Predictions of a model fitted to DFT for real and hypothetical materials (not first-principles results):

ML-DFT (r2SCAN) run on V5Si3 on 4H-SiC(0001) finished: interfacial energy = 2.69 J/m^2